Estimates for ideal, clean interfaces

compound  functional  remark  ideal work of separation (W_sep) [J/m^2]
R-3m NaLuS₂(10-14)/F-43m BeTe(110) interface  ML-estimated r2SCAN+rVV10  -  0.47
Im-3m Na(100)/Pnma PdSi(101) interface  ML-estimated r2SCAN+rVV10  -  1.43
P-62m CaAgP(10-10)/C2/m As₂Te₃(001) interface  ML-estimated r2SCAN+rVV10  -  1.14
P6/mmm FeSn(0001) on Pnma YCrO3(110)  ML-estimated r2SCAN+rVV10  this method failed a lab check: work of separation  1.77
P2₁/c Ag₂SiS₃(10-1)/Cmcm InBr(110) interface  ML-estimated r2SCAN+rVV10  -  0.34
P6₃/mmc ZrNi₃(10-10)/P6/mmm HfB₂(11-20) interface  ML-estimated r2SCAN+rVV10  -  4.91
P4/mbm Hf₃Si₂(100)/Cmcm TaB(111) interface  ML-estimated r2SCAN+rVV10  -  3.92
F-43m CuI(110)/Pnma SrHfO₃(001) interface  ML-estimated r2SCAN+rVV10  -  0.83
P6₃/mmc K₃Bi(0001)/I4₁/amd CaCrO₄(110) interface  ML-estimated r2SCAN+rVV10  -  0.73
Pnnm NiSb₂(101)/Im-3m K(110) interface  ML-estimated r2SCAN+rVV10  -  1.09
Fm-3m Rh(110)/I4/mmm KAgO(101) interface  ML-estimated r2SCAN+rVV10  this method failed a lab check: work of separation  1.37
P4/nmm ZrS(001)/Pm-3n Nb₃Au(100) interface  ML-estimated r2SCAN+rVV10  -  2.39
I41/a CaWO4(001) on Fm-3m Cs2ZrCl6(100)  ML-estimated r2SCAN+rVV10  -  0.23
Fm-3m ThSe(100)/Pnma NiSi(111) interface  ML-estimated r2SCAN+rVV10  -  2.4
I4/mmm OsAl₂(001)/Cmcm CaSO₄(010) interface  ML-estimated r2SCAN+rVV10  -  0.86
Fm-3m CaTe(100) on P4/nmm BaHI(001)  ML-estimated r2SCAN+rVV10  -  0.5